the interface between Cr (110) and andalusite-structured Al$_{2}$SiO$_{5}$ (001) was studied in ML-r2SCAN+rVV10 (remark: this method failed a lab check), where its separation work equals 1.46 J/m2. Within ML-r2SCAN+rVV10, the interface between Cd (0001) and aluminium diboride-structured ScB$_{2}$ (10$\bar{1}$1) (remark: this method failed a lab check) is found to have a separation work of 1.64 J/m2. the interface between NiAl (110) and SiO$_{2}$ (110) (rutile type) was studied in ML-r2SCAN+rVV10 (remark: this method failed a lab check), where its separation work equals 0.91 J/m2. the interface between Cu$_{3}$Au (111) and rock salt-structured KBr (110) was studied in ML-r2SCAN+rVV10 (remark: this method failed a lab check), where its separation work equals 0.47 J/m2. La(111) on N-ended TaN(11−21) (ε-TaN structure) was studied in ML-r2SCAN+rVV10 (remark: this method failed a lab check), where its separation work equals 3.03 J/m2. the interface between Nb (110) and Co2Si-structured Ni$_{2}$Si (100) was studied in ML-r2SCAN+rVV10 (remark: this method failed a lab check), where its separation work equals 4.33 J/m2. the interface between La (111) and rock salt-structured NaF (110) was studied in ML-r2SCAN+rVV10 (remark: this method failed a lab check), where its separation work equals 0.80 J/m2. the interface between Rh (001) and MnP-structured NiGe (011) was studied in ML-r2SCAN+rVV10 (remark: this method failed a lab check), where its separation work equals 3.76 J/m2.